Machine-learning estimates, not calculations

Q: What does ML-predicted r2SCAN+rVV10 give for a cubic Rb2SnCl6 (100)/orthorhombic Si2CN4 (100) junction?
A: The work of separation is 0.3 J/m².

Q: What does ML-predicted r2SCAN+rVV10 give for Pnma IrGe(001) on Fm-3m RbBr(100) (remark: this method failed a lab check: work of separation)?
A: The work of separation is 0.4 J/m².

Q: What does ML-predicted r2SCAN+rVV10 give for Pb(001) on AlN(11−20) (wurtzite structure) (remark: this method failed its lab check)?
A: The work of separation is 0.7 J/m².

Task: estimate the ML-predicted r2SCAN+rVV10 result for a cubic TaRuSb (110)/rhombohedral Ba2NF (10-14) junction.
Answer: work of separation 1.5 J/m²

Task: estimate the ML-predicted r2SCAN+rVV10 result for Pb(001) on LaGaO3(100) (orthorhombic perovskite structure) (remark: this method failed a lab check: a work of adhesion's change between two substrates).
Answer: work of separation 0.6 J/m²

Q: What does ML-predicted r2SCAN+rVV10 give for a cubic HfRu (110)/tetragonal Rb2CaH4 (001) junction (remark: this method failed a lab check: work of separation)?
A: The work of separation is 0.8 J/m².

Task: estimate the ML-predicted r2SCAN+rVV10 result for Fd-3m HfMo2(100) on I-42m Cu2CdSnS4(001) (remark: this method failed a lab check: work of separation).
Answer: work of separation 3.7 J/m²

Q: What does ML-predicted r2SCAN+rVV10 give for Pm-3m BaNbO3(100) on C2/m TiO(201)?
A: The work of separation is 2.8 J/m².

Task: estimate the ML-predicted r2SCAN+rVV10 result for a cubic LaPd3 (111)/orthorhombic AuSn4 (001) junction.
Answer: work of separation 2.2 J/m²

Q: What does ML-predicted r2SCAN+rVV10 give for a tetragonal FePt (101)/hexagonal MnTe (0001) junction (remark: this method failed a lab check: work of separation)?
A: The work of separation is 1.3 J/m².

Q: What does ML-predicted r2SCAN+rVV10 give for a tetragonal YSi2 (001)/cubic GaN (100) junction (remark: this method failed a lab check: work of separation)?
A: The work of separation is 3.5 J/m².

Task: estimate the ML-predicted r2SCAN+rVV10 result for Fm-3m MgO(100) on I-42d CdSiAs2(101).
Answer: work of separation 0.3 J/m²

Task: estimate the ML-predicted r2SCAN+rVV10 result for Pm-3m YPd3(110) on Fm-3m Ir(100).
Answer: work of separation 4.2 J/m²

Task: estimate the ML-predicted r2SCAN+rVV10 result for a cubic YbIn (110)/hexagonal Mg (10-10) junction.
Answer: work of separation 1.6 J/m²

Q: What does ML-predicted r2SCAN+rVV10 give for P4/mmm MnPt(001) on I-42d CuAlSe2(110) (remark: this method failed a lab check: work of separation)?
A: The work of separation is 1.7 J/m².

Q: What does ML-predicted r2SCAN+rVV10 give for a cubic Cs (110)/cubic LuIr2 (110) junction?
A: The work of separation is 1.2 J/m².

Q: What does ML-predicted r2SCAN+rVV10 give for Pm-3m AuZn(111) on Cmcm SrSn(010)?
A: The work of separation is 1.6 J/m².

Q: What does ML-predicted r2SCAN+rVV10 give for a cubic LaMg (110)/trigonal MgAl2C2 (10-11) junction (remark: this method failed a lab check: work of separation)?
A: The work of separation is 1.6 J/m².

Q: What does ML-predicted r2SCAN+rVV10 give for an AgMg (110) coating on V-terminated cubic perovskite-type SrVO3 (001) (remark: this method has passed no lab check, and failed one on pairs that react)?
A: The work of separation is 1.3 J/m².

Q: What does ML-predicted r2SCAN+rVV10 give for a cubic CaF2 (110)/orthorhombic NaMgF3 (001) junction?
A: The work of separation is 0.8 J/m².

Q: What does ML-predicted r2SCAN+rVV10 give for Cmcm ZrSi(010) on P-62m Pd2Ge(11-21)?
A: The work of separation is 2.5 J/m².

Q: What does ML-predicted r2SCAN+rVV10 give for an InSe (0001) [P6_3/mmc]/trigonal CaMg2Sb2 (0001) junction?
A: The work of separation is 0.3 J/m².

Q: What does ML-predicted r2SCAN+rVV10 give for a Be (0001) coating on molybdenum disilicide-type WSi2 (101) (remark: this method has passed no lab check, and failed one on pairs that react)?
A: The work of separation is 2.8 J/m².

Task: estimate the ML-predicted r2SCAN+rVV10 result for a cubic TbMg (100)/tetragonal TlAlF4 (001) junction (remark: this method failed a lab check: work of separation).
Answer: work of separation 1.5 J/m²

Q: What does ML-predicted r2SCAN+rVV10 give for an orthorhombic TaB (111)/cubic TaRuSb (110) junction (remark: this method failed a lab check: work of separation)?
A: The work of separation is 3.8 J/m².

Task: estimate the ML-predicted r2SCAN+rVV10 result for a cubic ScAl3 (110)/rhombohedral NaYS2 (10-14) junction (remark: this method failed a lab check: work of separation).
Answer: work of separation 1 J/m²

Task: estimate the ML-predicted r2SCAN+rVV10 result for P4/mmm CoPt(100) on R-3 CaSnO3(10-14) (remark: this method failed a lab check: work of separation).
Answer: work of separation 1.6 J/m²

Q: What does ML-predicted r2SCAN+rVV10 give for a cubic VIr3 (111)/tetragonal InPS4 (100) junction (remark: this method failed a lab check: work of separation)?
A: The work of separation is 2.1 J/m².

Task: estimate the ML-predicted r2SCAN+rVV10 result for Pnma Pt2Ge3(100) on P-3m1 Pd3P2S8(0001) (remark: this method failed a lab check: work of separation).
Answer: work of separation 0.7 J/m²

Task: estimate the ML-predicted r2SCAN+rVV10 result for Pm-3m PrB6(111) on Fm-3m K2Te(111) (remark: this method failed a lab check: work of separation).
Answer: work of separation 0.6 J/m²

Q: What does ML-predicted r2SCAN+rVV10 give for a tetragonal In (110)/orthorhombic RuGa2 (010) junction (remark: this method failed a lab check: work of separation)?
A: The work of separation is 2.1 J/m².

Task: estimate the ML-predicted r2SCAN+rVV10 result for a tetragonal NbIr (100)/tetragonal CrO2 (100) junction.
Answer: work of separation 3.9 J/m²